Machine-learning estimates, not calculations

* wurtzite AlN, lithium atom at an interstitial site beside iron at an aluminum site: surrogate HSE06 (remark: shallow levels aren't counted) +1/0 thermodynamic level (from VBM) 2.45 eV
* polar orthorhombic HfO2, interstitial Pd carrying total charge 0: estimated r2SCAN long-range migration barrier 1.21 eV